## Cu2BS3 (Cmc21)
ML-r2SCAN results
shear modulus of elasticity: 38 GPa

## Sr2Nb2O5 (P-1)
ML-r2SCAN results
shear modulus of elasticity: 64 GPa

## TaV3Mo8 (Cmmm)
ML-r2SCAN results
shear modulus of elasticity: 105 GPa

## Cs2W2O7 (P2_12_12)
ML-r2SCAN+U results
shear modulus of elasticity: 26 GPa

## GaGe2VO6 (R3)
ML-r2SCAN+U results
shear modulus of elasticity: 36 GPa

## In3SSe2 (P-3m1)
ML-r2SCAN+D4 results
shear modulus of elasticity: 19 GPa

## ScNiSi4 (Cmmm)
ML-r2SCAN results
shear modulus of elasticity: 77 GPa

## CdZn3Se4 (I-42m)
ML-r2SCAN+rVV10 results
shear modulus of elasticity: 25 GPa

## K6OBr2Cl2 (C2/m)
ML-r2SCAN+rVV10 results
shear modulus of elasticity: 8 GPa

## V15AlC8 (Cm)
ML-r2SCAN results
shear modulus of elasticity: 110 GPa

## Ca2PdGe3 (P6/mmm)
ML-r2SCAN results
shear modulus of elasticity: 41 GPa

## CsMgBr2Cl (Pnma)
ML-r2SCAN results
shear modulus of elasticity: 11 GPa